These calculated values have been blurred a little, so none is exact.

We report the approximate r2SCAN+rVV10 interfacial work of separation for R-3m PtCoO2(01-12) on P63/mmc PtSn(10-10) as 1.35 J/m2.
Within the approximate HSE06+SOC approximation, the valence band offset (In0.25Ga0.75As relative to In0.0625Al0.9375As) for the InxGa1−xAs (x = 0.25)–InxAl1−xAs (x = 0.0625) heterointerface on InP(001) takes the value about 0.41 eV.
The approximate r2SCAN meta-GGA association energy for Cl_C••• + Ti_Si× ⇌ (Cl_C–Ti_Si)••• (positive means attraction) for the Cl_C-Ti_Si associate in 4H-SiC is about 0.96 eV.
In the case of the WSi2N4/TiNBr vdW heterojunction (remark: unreliable, as it has next to no gap), the conduction band offset (WSi2N4 relative to TiNBr) from approximate r2SCAN+rVV10 with HSE06 band edges is about 2.26 eV.
If approximate HSE06 hybrid DFT is used for the F_O-Sc_Zr associate in monoclinic ZrO2, the resulting association energy for Fermi energy at the conduction band edge (positive means attraction) is about 0.47 eV.
Applied to the In0.5Al0.375Ga0.125As–In0.375Al0.5625Ga0.0625As0.9375P0.0625 heterointerface on InP(001), approximate HSE06+SOC gives the conduction band offset (In0.375Al0.5625Ga0.0625As0.9375P0.0625 relative to In0.5Al0.375Ga0.125As) as about 0.09 eV.
